Estimated by a model fitted to DFT

{"compound": "monoclinic HfO2", "space_group": "P21/c", "system": "Nb on Hf's site next to interstitial Ni", "method": "estimated HSE06", "pairing energy (positive if bound) for Nb(Hf) (q = +1) + Niᵢ (q = +2) -> (Nb(Hf)-Niᵢ) (q = +3) [eV]": -0.31}
{"compound": "wurtzite gallium mononitride", "system": "interstitial silver (Agᵢ) diffusion, +2 charge state", "method": "ML-r²SCAN", "migration barrier [eV]": 0.91}
{"compound": "tetragonal zirconium(IV) oxide", "system": "interstitial carbon (Cᵢ) diffusion, +2 charge state", "method": "ML-predicted r²SCAN", "migration barrier [eV]": 1.24}
{"compound": "theta-aluminum(III) oxide", "system": "substitutional carbon impurity at the aluminum site next to the chlorine interstitial", "method": "ML-predicted HSE06", "pairing energy (positive if bound) for C(Al) (q = +1) + Clᵢ (q = 0) -> (C(Al)-Clᵢ) (q = +1) [eV]": 1.57}
{"compound": "4H-SiC", "space_group": "P63mc", "system": "B on Si's site next to interstitial F", "method": "ML-predicted HSE06", "pairing energy (positive if bound) for B(Si) (q = -1) + Fᵢ (q = +1) -> (B(Si)-Fᵢ) (q = 0) [eV]": 1.92}
{"compound": "α-quartz SiO2", "space_group": "P3221", "system": "Se on O's site next to Sn on Si's site", "method": "surrogate HSE06", "pairing energy (positive if bound) for Se(O) (q = 0) + Sn(Si) (q = 0) -> (Se(O)-Sn(Si)) (q = 0) [eV]": 0.57}
{"compound": "AlN", "space_group": "P63mc", "system": "Mo migration by the interstitial mechanism, wurtzite, charge +3", "method": "ML-r²SCAN", "migration barrier [eV]": 2.17}
{"compound": "diamond cubic Si", "space_group": "Fd-3m", "system": "Be on Si's site next to interstitial Ni", "method": "ML-predicted HSE06", "pairing energy (positive if bound) for E_F = E_v + E_g/2 [eV]": 0.51}
{"compound": "monoclinic ordered Hf₀.₅Zr₀.₅O₂", "space_group": "No. 7", "system": "substitutional tungsten impurity at the hafnium site next to a substitutional zinc impurity at the zirconium site, ordered alloy structure", "method": "ML-HSE06", "remark": "shallow levels aren't counted", "(-/2-) thermodynamic transition level above the valence band edge [eV]": 3.88}
{"compound": "zinc-blende gallium monoarsenide", "space_group": "No. 216", "system": "substitutional sodium impurity at the gallium site next to the carbon interstitial", "method": "surrogate HSE06", "pairing energy (positive if bound) for Na(Ga) (q = -1) + Cᵢ (q = 0) -> (Na(Ga)-Cᵢ) (q = -1) [eV]": 1.13}
{"compound": "β-Ga2O3", "space_group": "C2/m", "system": "vacancy of Ga next to interstitial F", "method": "ML-predicted HSE06", "pairing energy (positive if bound) for V(Ga) (q = +1) + Fᵢ (q = -1) -> (V(Ga)-Fᵢ) (q = 0) [eV]": 1.86}
{"compound": "cubic indium monophosphide", "space_group": "No. 216", "system": "substitutional copper impurity at the indium site next to a substitutional yttrium impurity at the indium site", "method": "ML-HSE06", "pairing energy (positive if bound) for neutral pair from neutral constituents [eV]": 0.13}
{"compound": "wurtzite zinc monoxide", "system": "interstitial molybdenum (Moᵢ) diffusion, +6 charge state", "method": "ML-estimated r²SCAN", "migration barrier [eV]": 1.84}